Output of a DFT surrogate for known or invented materials (not calculations):

With ML-r2SCAN+rVV10 with HSE06 band edges, we obtain for the P6₃/mmc Tb(101̄0)/Fm3̄m MgO(100) contact, lattice match 2 (remark: this method failed a lab check; 4f levels left out) an Ec − EF at the interface of 1.93 eV.
Calculations on Ta5CoRu18 (space group P3m1) with ML-r²SCAN yield a predicted energy band gap of 0.00 eV.
Calculations on H at an interstitial site in SnO₂ (space group Pbcn) with ML-HSE (remark: further charges may be stable) yield a trap level Et − Ev (+1/0) of 3.14 eV.
With ML-r²SCAN, we obtain for GaCu₃SnPd₃ (space group Imm2) a K0 of 152 GPa.
With ML-r²SCAN, we obtain for MnV₄AsP₃Ru (space group Cm) a Drude plasma frequency of 1.72 eV.
Calculations on Pb₅Hf₃Ti₂O₁₅ (space group P6̄2c) with ML-r²SCAN yield an electron band mass of 2.00 mₑ.
With ML-HSE, we obtain for Y₃Mg₃Ga₅S₁₄ (space group P2₁/c) a predicted energy band gap of 2.36 eV.
With ML-r2SCAN+rVV10, we obtain for Sr₄Am₂PbHfO₂ (space group Cmmm) a modulus of elasticity in shear of 33.1 GPa.
With ML-r²SCAN, we obtain for Zn₂SiAl₅ (space group Immm) a Drude plasma frequency of 9.34 eV.
With ML-r2SCAN+rVV10 with HSE06 band edges, we obtain for Fm-3m NaCl(100) on I-42d AgInS2(110) an Ev(film) - Ev(substrate) of -2.39 eV.
Calculations on Zr₅Ti₂Al₅Zn₆ (space group Fmmm) with ML-r²SCAN yield a K0 of 114 GPa.
Calculations on the (130) facet of Ti₄AgC₂ (space group Cmcm) with ML-r²SCAN yield an energy of fluorine adsorption with the regularized-restored SCAN (r²SCAN) functional of -2.78 eV.